Machine-learning estimates, not calculations

* P63/mmc Ru(0001) on Pnma Ni3B(001): ML-predicted r²SCAN+rVV10 work of separation W_sep 5.03 J m⁻²
* film of Sn(100) on MgB2(10−11): ML-predicted r²SCAN+rVV10 (remark: this method has passed no lab check, and failed one on pairs that react) work of separation W_sep 1.59 J m⁻²
* ZrSiS(001) on top of CrB(010): ML-predicted r²SCAN+rVV10 work of separation W_sep 2.27 J m⁻²
* Hf3Al3C5(0001) on top of Fe3O4(111): ML-predicted r²SCAN+rVV10 work of separation W_sep 2.76 J m⁻²
* Fd-3m YPt2(110) on R-3m Ti5Al2C3(0001): ML-predicted r²SCAN+rVV10 work of separation W_sep 4.3 J m⁻²
* Nb4O5(201) on top of TiTe2(0001): ML-predicted r²SCAN+rVV10 work of separation W_sep 0.79 J m⁻²
* CsPbCl3(110) on top of BaO(100): ML-predicted r²SCAN+rVV10 work of separation W_sep 0.35 J m⁻²
* film of Fe(110) on diamond-type C(111): ML-predicted r²SCAN+rVV10 (remark: this method failed its lab check) work of separation W_sep 2.45 J m⁻²
* Pmn21 AgCd2GaS4(010) on R-3 ZnPdF6(0001): ML-predicted r²SCAN+rVV10 work of separation W_sep 0.96 J m⁻²
* Mo3B2(110) on top of InTaO4(110): ML-predicted r²SCAN+rVV10 (remark: this method failed a lab check: work of separation) work of separation W_sep 2.26 J m⁻²
* Hf(10-10) on top of K2PtCl4(111): ML-predicted r²SCAN+rVV10 (remark: this method failed a lab check: work of separation) work of separation W_sep 2.63 J m⁻²
* Pnnm PtGe2(110) on Fddd Sc2Te3(001): ML-predicted r²SCAN+rVV10 (remark: this method failed a lab check: work of separation) work of separation W_sep 0.64 J m⁻²
* Ir2Si(100) on top of GaAs(100): ML-predicted r²SCAN+rVV10 (remark: this method failed a lab check: work of separation) work of separation W_sep 2.9 J m⁻²
* Cs(110) on top of ZrSi2(001): ML-predicted r²SCAN+rVV10 work of separation W_sep 0.72 J m⁻²
* film of Ag(001) on Nb-terminated Nb2AlC(0001): ML-predicted r²SCAN+rVV10 (remark: this method has passed no lab check, and failed one on pairs that react) work of separation W_sep 3.28 J m⁻²
* TaAs(001) on top of LiI(100): ML-predicted r²SCAN+rVV10 (remark: this method failed a lab check: work of separation) work of separation W_sep 0.79 J m⁻²
* Y2SiO5(10-1) on top of Sr2NI(0001): ML-predicted r²SCAN+rVV10 work of separation W_sep 0.38 J m⁻²
* NiGe(101) on top of Zr5Si3(10-10): ML-predicted r²SCAN+rVV10 work of separation W_sep 3.63 J m⁻²
* Al4C3(0001) on top of SrZnF4(001): ML-predicted r²SCAN+rVV10 work of separation W_sep 0.84 J m⁻²
* Sb2Te(0001) on top of AgAlTe2(110): ML-predicted r²SCAN+rVV10 (remark: this method failed a lab check: work of separation) work of separation W_sep 0.21 J m⁻²
* I4/m Nb5Se4(110) on P63/mmc TiSe(10-10): ML-predicted r²SCAN+rVV10 work of separation W_sep 1.15 J m⁻²
* tetragonal YSi2(001) on top of NdScO3(100): ML-predicted r²SCAN+rVV10 (remark: this method failed a lab check: work of separation) work of separation W_sep 1.21 J m⁻²
* HoRh(111) on top of RuGa2(010): ML-predicted r²SCAN+rVV10 (remark: this method failed a lab check: work of separation) work of separation W_sep 3.62 J m⁻²
* PrHg(110) on top of ZrRh3(110): ML-predicted r²SCAN+rVV10 work of separation W_sep 3.78 J m⁻²
* LiGa(111) on top of FeNi(100): ML-predicted r²SCAN+rVV10 work of separation W_sep 2.43 J m⁻²
* VIr3(100) on top of BaO(100): ML-predicted r²SCAN+rVV10 (remark: this method failed a lab check: work of separation) work of separation W_sep 2.13 J m⁻²
* TeO3(01-12) on top of MgTe2(100): ML-predicted r²SCAN+rVV10 work of separation W_sep 1.98 J m⁻²
* ZrSiS(001) on top of Cd(0001): ML-predicted r²SCAN+rVV10 work of separation W_sep 0.58 J m⁻²
* Dy(10-10) on top of NiAl(110): ML-predicted r²SCAN+rVV10 work of separation W_sep 2.62 J m⁻²
* NbGa3(001) on top of GaAs(100): ML-predicted r²SCAN+rVV10 (remark: this method failed a lab check: work of separation) work of separation W_sep 1.74 J m⁻²
* Lu(0001) on top of hexagonal GaN(10-10): ML-predicted r²SCAN+rVV10 (remark: this method failed a lab check: work of separation) work of separation W_sep 3.18 J m⁻²
* V2AlC(0001) on top of YbPd(111): ML-predicted r²SCAN+rVV10 work of separation W_sep 3.39 J m⁻²